{"formula": "tetragonal rubidium barium zinc selenide (Rb2BaZn2Se4)", "sg": "P4_2nm, #102", "xc": "ML-r2SCAN+rVV10", "mean linear CTE at 300 K [ppm/K]": 19.0}
{"formula": "Fm-3m Au(100) on F-43m InAs(110)", "xc": "ML-r2SCAN+rVV10 with HSE06 band edges", "remark": "this method failed a lab check", "n-type SBH [eV]": -0.28}
{"formula": "hexagonal rubidium yttrium oxide (RbYO2)", "sg": "P6_3/mmc, #194", "xc": "ML-r2SCANh", "remark": "without LO-TO splitting", "highest phonon wavenumber at q = 0 (without LO–TO splitting) [1/cm]": 514}
{"formula": "rhombohedral strontium calcium selenide (SrCa4Se5)", "sg": "R-3m, #166", "xc": "ML-r2SCAN+rVV10", "compression modulus [GPa]": 53}
{"formula": "Sr3ZnSnTe5", "sg": "R-3m", "xc": "ML-r2SCAN+rVV10", "formation energy per atom [eV per atom]": -1.32}
{"formula": "hexagonal Zr-Cu-Al compound ZrCu2Al3", "sg": "P6/mmm, #191", "xc": "ML-r2SCAN meta-GGA", "compression modulus [GPa]": 131}
{"formula": "amorphous (La2O3)0.384(Al2O3)0.216(SiO2)0.4", "xc": "ML-r2SCAN+rVV10", "remark": "a learned potential made the glass", "ρ [g/cc]": 4.74}
{"formula": "monoclinic CuAgAu10Se3S3", "sg": "Pm, #6", "xc": "ML-r2SCAN+rVV10", "remark": "without LO-TO splitting", "highest phonon wavenumber at q = 0 (without LO–TO splitting) [1/cm]": 353}
{"formula": "amorphous (B2O3)0.5(P2O5)0.38(Al2O3)0.12", "xc": "ML-r2SCAN+rVV10", "remark": "a learned potential made the glass", "formation energy [eV per atom]": -2.52}
{"formula": "tetragonal NaGaGeSe4", "sg": "I-4, #82", "case": "at 300 K", "xc": "ML-r2SCAN+rVV10", "lattice contribution to thermal conductivity in the isotopically pure limit [W/(m K)]": 1.21}
{"formula": "amorphous Ga5Ti5Si3Se87", "xc": "ML-r2SCAN+D3", "remark": "a learned potential made the glass", "predicted band gap Eg excluding band-tail states [eV]": 1.45}
{"formula": "Zr2PTe", "sg": "R3m", "case": "neutral P vacancy, P-rich", "xc": "ML-r2SCAN meta-GGA", "defect formation enthalpy ΔHf [eV]": 3.79}
{"formula": "monoclinic NaLiCaMgH6", "sg": "C2, #5", "xc": "ML-r2SCAN+rVV10", "remark": "without LO-TO splitting", "highest phonon wavenumber at q = 0 (without LO–TO splitting) [1/cm]": 1464}
{"formula": "monoclinic Fe2TeSe3", "sg": "Pm, #6", "xc": "ML-r2SCAN meta-GGA", "modulus of elasticity in shear [GPa]": 35.8}
{"formula": "orthorhombic Ni2Sb2Se5", "sg": "Cmc2_1, #36", "xc": "ML-r2SCAN+rVV10", "predicted E_gap [eV]": 0.00}
{"formula": "Al/O-terminated diamond(100) Schottky contact", "xc": "ML-r2SCAN with HSE06 band edges", "remark": "this method failed a lab check", "n-type SBH [eV]": 2.98}
{"formula": "tetragonal Be4SnAs2Se3", "sg": "I-4m2, #119", "case": "temperature: 300", "xc": "ML-r2SCAN meta-GGA", "isotopically pure average lattice thermal conductivity at 300 K (r2SCAN, BTE) [W/(m K)]": 42}
{"formula": "HfTa2O7", "sg": "P63/m", "xc": "ML-r2SCAN meta-GGA", "compression modulus [GPa]": 64}
{"formula": "triclinic lanthanum indium telluride (La9InTe14)", "sg": "P1, #1", "xc": "ML-r2SCAN+rVV10", "modulus of elasticity in shear [GPa]": 20.3}
{"formula": "amorphous Ni92W2Zr6", "xc": "ML-r2SCAN meta-GGA", "remark": "a learned potential made the glass; the modulus is about 15% above a fully relaxed glass's", "modulus of elasticity in tension [GPa]": 131}
{"formula": "monoclinic Rh2SbSi", "sg": "P2_1/c, #14", "xc": "ML-r2SCAN meta-GGA", "plasma frequency [eV]": 2.59}
{"formula": "orthorhombic Ga2GeSe4", "sg": "Cccm, #66", "case": "at 300 K", "xc": "ML-r2SCAN meta-GGA", "lattice contribution to thermal conductivity in the isotopically pure limit [W/(m K)]": 1.11}
{"formula": "amorphous Fe75Zr7Si5B13", "xc": "ML-r2SCAN meta-GGA", "remark": "a learned potential made the glass", "ρ [g/cc]": 7.20}
{"formula": "Ti with Hf in solid solution (650 K)", "xc": "ML-r2SCAN meta-GGA", "ΔG_seg at grain boundaries [eV]": -0.14}